Estimates, from a fitted model

# ML-estimated band-gap energy [electron volts]; ML-estimated tensile modulus [GPa]; ML-estimated melting point [K]; ML-estimated shear modulus [GPa]; ML-estimated formation enthalpy per atom [eV/atom]
Rb3V2H3O12 = 2.6, 27.0, 610, 10.4, -1.5
Al0.4386Ga3.9474Cu1.001Se8.613 = 1.8, 61, 1200, 24.0, -0.72
MnTePtS2 = 0.76, 67, 1200, 27.6, -0.57
LiEuAs0.9Sb0.1S3 = 1.7, 48.7, 1100, 19.6, -1.3
Nd3Cr0.04W0.96Cl3O6 = 3.4, 125, 1700, 48.6, -3.1
VY(SeBr4)2 = 1.8, 17.0, 580, 6.5, -1.1
Cu2GeSe1.25S1.75 [Imm2] = 1.3, 75, 1000, 28.1, -0.34
Sr2ScAsO6 [P21/c] = 4.0, 234, 2100, 94, -3.0
Rb2Ga3CuSe6 = 1.7, 40.1, 1100, 15.4, -1.0
Er4Tl2Te3Se6 = 1.1, 53, 1400, 21.0, -1.4
InSb2Se3.96S0.04Br [C2/m] = 1.4, 34.4, 850, 13.9, -0.43
Sn2I3SbO2 = 1.7, 29.2, 730, 11.7, -0.9
Nd2SnO5 = 4.3, 163, 2300, 62, -3.1
CsHf0.72W1.28O6 = 3.6, 106, 1600, 41.7, -2.7
Na0.06K0.94EuSnS4 [P21] = 1.5, 32.4, 1100, 12.5, -1.3
LiHgAs0.9Sb0.1S3 = 2.2, 37.4, 780, 14.5, -0.54
K4(TiSe5)3 = 1.4, 27.3, 870, 10.7, -1.0
Er1.2Mn0.8O3 = 1.4, 185, 2200, 72, -3.2
Mg0.9118Ga1.98Cd0.0582O4 = 5.2, 229, 2100, 86, -2.5
K2VAgTe4 = 0.9, 16.7, 860, 6.5, -0.62
Ag2WS4 [I-42m] = 2.1, 23.9, 830, 9.5, -0.35
YbIO [P4/nmm] = 2.8, 59, 1600, 23.2, -2.8
CsCd4In5O12 = 2.5, 117, 1700, 44.0, -1.7
Cs3Sb1.99As0.01I9 = 2.0, 16.5, 890, 6.6, -1.0